# Surrogate-model predictions

[ML-r²SCAN] Y3Ni7Si2 in R-3m: unscreened plasma frequency = 3.17 eV
[ML-r2SCAN+rVV10] Mg3SnSb2 in C2/c: unscreened plasma frequency = 2.50 eV
[ML-r²SCAN] K6Zn7Cd14 in Pmm2, #25: unscreened plasma frequency = 3.71 eV
[ML-r²SCAN] Ga2Fe10Cu3Sb12 in P6_3/mmc, #194: unscreened plasma frequency = 1.99 eV
[ML-r²SCAN] YPd9Ga2 in P4/mmm, #123: unscreened plasma frequency = 3.57 eV
[ML-r²SCAN] Y3Co2Ru2Si4 in P-3m1, #164: unscreened plasma frequency = 3.21 eV
[ML-r2SCAN+rVV10] Hg3Sb2As4 in C2/c, #15: unscreened plasma frequency = 1.76 eV
[ML-r²SCAN] BaMg2Cu2 in C2/m, #12: Drude plasma frequency calculated with r2SCAN = 4.05 eV
[ML-r²SCAN] Y3Nb7In32Pd37 in P4/mmm, #123: unscreened plasma frequency = 3.46 eV
[ML-r²SCAN] SrYGe2 in C2/m, #12: unscreened plasma frequency = 2.41 eV
[ML-r²SCAN] Ir2Au in I4/mmm: Drude plasma frequency calculated with r2SCAN = 6.62 eV
[ML-r²SCAN] Hf3Ti3CrAs2 in P-62m, #189: unscreened plasma frequency = 2.19 eV
[ML-r²SCAN] MnFe13Co7Si8 in Imma, #74: unscreened plasma frequency = 3.39 eV
[ML-r²SCAN] SrZn5Cu2Ni12 in I4/mmm, #139: unscreened plasma frequency = 3.52 eV
[ML-r²SCAN] Sc9TiAg2Ir6Au4 in I4/mmm: unscreened plasma frequency = 3.70 eV
[ML-r²SCAN] Ca2Rh3In in R-3m: unscreened plasma frequency = 3.76 eV
[ML-r²SCAN] Y6Zr3MnCo3Ni9 in P-62m, #189: unscreened plasma frequency = 2.05 eV
[ML-r2SCAN+rVV10] Ba3Pd2Bi4 in C2/m: unscreened plasma frequency = 2.11 eV
[ML-r²SCAN] InGa2Ge2 in I4/mmm, #139: unscreened plasma frequency = 6.58 eV
[ML-r²SCAN] YMg2Pd9 in P4/mmm, #123: unscreened plasma frequency = 4.24 eV
[ML-r²SCAN] MoNi4As2 in P4_2/mnm, #136: Drude plasma frequency calculated with r2SCAN = 2.80 eV
[ML-r²SCAN] BaNi2Ge in Fddd, #70: unscreened plasma frequency = 2.99 eV
[ML-r²SCAN] ScNiRhAl in P4/mmm: unscreened plasma frequency = 4.93 eV
[ML-r²SCAN] La2Ag5Sn3 in Ibam: unscreened plasma frequency = 3.08 eV
[ML-r²SCAN] ScCuGa3 in I4mm, #107: unscreened plasma frequency = 4.47 eV
[ML-r²SCAN] MnTiPdIn in P4mm, #99: unscreened plasma frequency = 3.63 eV
[ML-r²SCAN] Zr2Zn3Ga5 in Ibam: unscreened plasma frequency = 3.92 eV
[ML-r2SCAN+rVV10] BaRhNZr2 in P21/m: unscreened plasma frequency = 2.85 eV
[ML-r²SCAN] NiPt8Au2 in C2/m: unscreened plasma frequency = 3.96 eV
[ML-r²SCAN] La4MnIr3 in I4/mmm, #139: unscreened plasma frequency = 3.05 eV
[ML-r²SCAN] V12AuB3 in Pmmm, #47: unscreened plasma frequency = 2.12 eV
[ML-r²SCAN] Y4CoAl in P2_1, #4: unscreened plasma frequency = 1.32 eV